Formula  Functional  Remark  Unrelaxed W_ad [J/m^2]
crystalline MoAlC2/a-Al2O3  ML-r2SCAN  a learned potential made the glass  2.01
crystalline Y3Hf/a-Al2O3  ML-r2SCAN  a learned potential made the glass  4.40
crystalline W3Tc on amorphous SiO2  ML-r2SCAN  a learned potential made the glass  1.60
Ni3Ir/a-ZrO2, with 7 interfacial O atoms per nm²  ML-r2SCAN  a learned potential made the glass  2.45